Estimated by a model fitted to DFT

zinc-blende GaAs, C_Ga–B_Ga complex | ML-DFT-HSE06 (remark: shallow levels aren't counted) | transition level below conduction band (+1/0): 0.14 eV